formula  symmetry  functional  result
tetragonal Ag2MgGeTe4  No. 82  ML-r2SCAN+rVV10 shifted to the HSE06 gap  refractive index for 589 nm light polarised normal to the c axis 3.19
tetragonal SrZnNiP2  No. 119  ML-DFT (r2SCAN)  density of states at the Fermi energy 0.385 per eV per atom
orthorhombic KLi(NH2)2  No. 62  ML-r2SCAN+rVV10  upper limit of the phonon spectrum 3461 1/cm
monoclinic C2H12InN2O11P3  No. 9  ML-r2SCAN+SOC  Eg (r2SCAN+SOC) 5.27 eV
La3Pt2Au3  Cmcm  ML-DFT (r2SCAN)  interband ε2 at 1 eV 33.1
tetragonal Pt2CuSn  No. 139  ML-DFT (r2SCAN)  transverse speed of sound 1.94 km s⁻¹
monoclinic C12H10Cl2O6  No. 14  ML-r2SCAN+rVV10 shifted to the HSE06 gap  long-wavelength birefringence 0.39
rhombohedral Co(ClO4)2 (cobalt(II) perchlorate)  No. 148  ML-r2SCAN+rVV10  maximum local magnetic moment 2.55 Bohr magnetons